According to ML-r2SCAN+rVV10 with HSE06 band edges, a film of face-centered cubic Pd(100) on cubic ScPdSb(110) (remark: this method failed a lab check) has an n-type barrier height of 0.48 eV.

According to ML-r2SCAN+rVV10 with HSE06 band edges, a film of tetragonal Mn3Ga(001) on cubic SrO(100), lattice match 2 (remark: this method failed a lab check) has an n-type barrier height of 1.27 eV.

At the ML-r2SCAN+rVV10 with HSE06 band edges level, a film of hexagonal AlB2(10-12) on cubic BAs(110) (remark: this method failed a lab check) shows an n-type barrier height of 1.38 eV.

At the ML-r2SCAN+rVV10 with HSE06 band edges level, P63/mmc PtSb(10-10) on P-421m BaSe3(100) (remark: this method failed a lab check) shows an n-type barrier height of 0.73 eV.

At the ML-r2SCAN+rVV10 with HSE06 band edges level, a film of cubic NbN(100) on hexagonal GaN(0001)B, lattice match 3 (remark: this method failed a lab check) shows an n-type barrier height of 0.82 eV.

According to ML-r2SCAN+rVV10 with HSE06 band edges, a film of tetragonal TiSb2(101) on cubic CaS(100) (remark: this method failed a lab check) has an n-type barrier height of 1.14 eV.

At the ML-r2SCAN+rVV10 with HSE06 band edges level, a film of hexagonal Ti2AlC(0001) on monoclinic Cu2SiS3(010), lattice match 2 (remark: this method failed a lab check) shows an n-type barrier height of 1.08 eV.

At the ML-r2SCAN+rVV10 with HSE06 band edges level, R-3m PtCoO2(01-12) on I41/amd ScVO4(100) (remark: this method failed a lab check) shows an n-type barrier height of 0.60 eV.

At the ML-r2SCAN+rVV10 with HSE06 band edges level, P63/mmc Ti2AlN(0001) on P63mc BeO(0001)A (remark: this method failed a lab check) shows an n-type barrier height of 4.35 eV.

According to ML-r2SCAN+rVV10 with HSE06 band edges, a film of hexagonal MoN(11-20) on cubic Cs2SnCl6(111) (remark: this method failed a lab check) has an n-type barrier height of 0.17 eV.

At the ML-r2SCAN+rVV10 with HSE06 band edges level, P4/mbm Nb3Si2(100) on R-3m B6O(10-11) (remark: this method failed a lab check) shows an n-type barrier height of 1.07 eV.

At the ML-r2SCAN+rVV10 with HSE06 band edges level, a film of cubic LaCd(110) on rhombohedral Bi4Te3(01-15) (remark: this method failed a lab check) shows an n-type barrier height of -0.04 eV.

According to ML-r2SCAN+rVV10 with HSE06 band edges, a film of hexagonal AuSn(10-11) on mullite-type Bi2Al4O9(010) (remark: this method failed a lab check) has an n-type barrier height of 1.06 eV.

According to ML-r2SCAN+rVV10 with HSE06 band edges, Fm-3m Pt(110) on C2/m HgCdO2(100) (remark: this method failed a lab check) has an n-type barrier height of 0.31 eV.

According to ML-r2SCAN+rVV10 with HSE06 band edges, a film of rhombohedral Sb(0001) on hexagonal InGaO3(0001) (remark: this method failed a lab check) has an n-type barrier height of -0.10 eV.

At the ML-r2SCAN+rVV10 with HSE06 band edges level, P63/mcm Zr5Si3(10-10) on Ia-3 La2O3(110) (remark: this method failed a lab check) shows an n-type barrier height of 0.71 eV.